- Ni2CoSe4 (space group No. 12), (31-1) slab: ML-r2SCAN *HCOO adsorption energy ΔE from r2SCAN -0.60 eV
- TiNbInC (space group No. 187), (21-30) slab: an ML model of the study of adsorption in HSE06+D4 (starting from r²SCAN+rVV10's structures) HSE06-D4 adsorption energy of CO -2.24 eV
- In6Si2B (space group No. 189), (11-21) slab: ML-r2SCAN nitrogen adsorption energy calculated with the r²SCAN functional -0.50 eV
- In5O6 (space group No. 14), (21-1) slab: ML-r2SCAN *CO adsorption energy ΔE from r2SCAN -0.50 eV
- Fe2Co3Au (space group P-3m1), (0001) surface: ML-RPBE adsorption energy of COOH calculated with the RPBE functional -0.07 eV
- Pb4GeSeS4 (space group No. 160), (11-20) slab: ML-r2SCAN oxygen adsorption energy calculated with the r²SCAN functional 1.15 eV
- CaAg10Ga2 (space group No. 69), (101) slab: ML-RPBE RPBE ΔE_ads(*O) 0.02 eV
- Cs2ThIBr5 (space group No. 107), (110) slab: an ML model of the study of adsorption in HSE06 (starting from r²SCAN+rVV10's structures) H adsorption energy (HSE06) 1.55 eV
- LiIr2B (space group No. 123), (100) slab: an ML model of the study of adsorption in HSE06 (starting from r²SCAN's structures) OH adsorption energy (HSE06) -0.85 eV
- Nb2MnOs (space group No. 225), (221) slab: ML-RPBE RPBE ΔE_ads(*Cl) -2.09 eV
- Pt4Si (space group No. 194), (10-10) slab: an ML model of the study of adsorption in HSE06+D4 (starting from r²SCAN's structures) adsorption energy of chlorine from HSE06 with the D4 dispersion correction -1.08 eV
- Ba6In2Ir4O17 (space group No. 6), (010) slab: ML-RPBE RPBE ΔE_ads(*O) 1.78 eV
- Zn2Co3Bi2 (space group No. 160), (10-11) slab: an ML model of the study of adsorption in HSE06 (starting from r²SCAN's structures) Cl adsorption energy (HSE06) -0.93 eV
- Pm3Cu3GeRu2 (space group No. 225), (110) slab: ML-RPBE RPBE ΔE_ads(*H) -0.77 eV
- Li3AsSe3 (space group No. 161), (11-23) slab: an ML model of the study of adsorption in HSE06+D4 (starting from r²SCAN+rVV10's structures) adsorption energy of oxygen from HSE06 with the D4 dispersion correction 1.20 eV
- TaNb2 (space group No. 63), (010) slab: an ML model of the study of adsorption in HSE06+D4 (starting from r²SCAN's structures) adsorption energy of hydrogen from HSE06 with the D4 dispersion correction -1.19 eV
- calcium metaphosphate (space group No. 162), (10-11) slab: an ML model of the study of adsorption in HSE06+D4 (starting from r²SCAN's structures) adsorption energy of hydrogen from HSE06 with the D4 dispersion correction 0.91 eV
- bcc indium, (110) slab: an ML model of the study of adsorption in HSE06+D4 (starting from r²SCAN's structures) HSE06-D4 adsorption energy of NH3 -0.41 eV
- TaFeRuIn (space group No. 216), (331) slab: an ML model of the study of adsorption in HSE06 (starting from r²SCAN's structures) CO adsorption energy (HSE06) -2.32 eV
- Ga2ZnIn2 (space group P-3m1), (11-21) surface: ML-r2SCAN *H2O adsorption energy ΔE from r2SCAN -0.27 eV
- HfFeSn (space group No. 216), (100) slab: an ML model of the study of adsorption in HSE06+D4 (starting from r²SCAN's structures) HSE06-D4 adsorption energy of CO -2.43 eV
- scheelite-type calcium tungstate, (001) slab: ML-RPBE RPBE ΔE_ads(*H) 1.29 eV
- CaLaZn14Cu5Au5 (space group No. 163), (0001) slab: ML-RPBE RPBE ΔE_ads(*H) -0.02 eV
- Sm3AuC (space group No. 221), (321) slab: ML-RPBE RPBE ΔE_ads(*N) -1.70 eV
- Ga3Si3Ni2Mo6 (space group Cmcm), (130) surface: an ML model of the study of adsorption in HSE06+D4 (starting from r²SCAN+rVV10's structures) HSE06-D4 adsorption energy of CO -2.34 eV
- Ge3GaZr (space group No. 31), (110) slab: an ML model of the study of adsorption in HSE06 (starting from r²SCAN's structures) H adsorption energy (HSE06) -0.18 eV
- Ti2RuO (space group P-6m2), (0001) surface: an ML model of the study of adsorption in HSE06+D4 (starting from r²SCAN's structures) HSE06-D4 adsorption energy of CO -2.40 eV
- InGa2 (space group No. 65), (021) slab: ML-r2SCAN sulfur adsorption energy calculated with the r²SCAN functional -0.73 eV
- Ba2Zr3 (space group No. 12), (001) slab: an ML model of the study of adsorption in HSE06 (starting from r²SCAN's structures) O adsorption energy (HSE06) -1.96 eV
- Zr4SiC3 (space group No. 194), (0001) slab: an ML model of the study of adsorption in HSE06 (starting from r²SCAN's structures) H adsorption energy (HSE06) -1.50 eV
- NbPdGe (space group No. 62), (210) slab: ML-r2SCAN hydrogen adsorption energy calculated with the r²SCAN functional -0.63 eV
- Hf2Mg3Ta4N10 (space group No. 38), (111) slab: ML-r2SCAN hydrogen adsorption energy calculated with the r²SCAN functional -1.10 eV